formula	space group	case	theory	remark	result
Mg24Fe9Cu9Pd12Pt16	P-421m	-	ML-DFT-r2SCAN	-	formation energy per atom -0.5 eV/atom
In0.1875Al0.8125As0.375Sb0.625/GaAs1−xSbx (x = 0.9375) interface, (110) orientation, at the in-plane lattice constant of InP	-	-	ML-HSE06 with spin–orbit coupling	this method failed a lab check	VBM of the first layer relative to the second layer -0.6 eV
CdRu6O12	P4/n	neutral oxygen vacancy, at the O-rich extreme	ML-DFT-r2SCAN	-	formation energy 3.3 eV
MnRhSe2	P-4m2	(001) face	ML-DFT-r2SCAN	-	work function 5.1 eV
Al3Si5	P-62m	-	ML-DFT-r2SCAN	-	shear modulus G 35 GPa
In0.1875Ga0.8125As/GaSb on InP(001)	-	-	ML-HSE06 with spin–orbit coupling	this method failed a lab check	CBM of the second layer relative to the first layer 0.8 eV
Tm2Nb5Ge2Pd4W3	Pm	-	ML-DFT-r2SCAN	-	room-temperature resistivity 90 uOhm cm
glassy Ag42Ge25Te25S8	-	-	ML-r²SCAN+rVV10	a learned potential made the glass	Young's modulus E 40 GPa
C15H12N6OPbS2	P-1	-	ML-DFT-HSE06	-	estimated band gap 3.2 eV
Cs2Rb3In5Sn10F40	P-1	-	ML-DFT-r2SCAN	-	estimated band gap 3.7 eV
Pb4ZrTi3O12 (PZT 25/75)	I4mm	chlorine-for-oxygen substitution	ML-r²SCAN with HSE06 band edges	further charges may be stable	(+/0) level relative to the valence band maximum 2.8 eV
glassy 81TeO2·19B2O3	-	-	ML-r²SCAN+rVV10	a learned potential made the glass	Young's modulus E 46 GPa
TiC on c-BN(001)	-	-	ML-r²SCAN with HSE06 band edges	this method failed a lab check	Schottky barrier Φ_n 2.5 eV
Al8FeCu4W	R-3m	-	ML-DFT-r2SCAN	-	plasma frequency ω_p 3.1 eV
OFe5Rh6	Immm	-	ML-DFT-r2SCAN	-	estimated band gap 0.0 eV
Sn2TeBr2	R-3m	-	ML-DFT-r2SCAN	-	average electron effective mass 0.3 m0